Learned estimates of DFT results for materials that may not exist (not first-principles results)

Within ML-r²SCAN, Ni2Ti3O8 [C2/m] (300 K) is found to have a frequency below which phonons contribute 50% of κ_L of 66 cm-1. SrCdAs2O7 [P-1] (at 300 K) was studied in ML-r²SCAN+U, where its frequency below which phonons contribute 50% of κ_L equals 46 cm-1.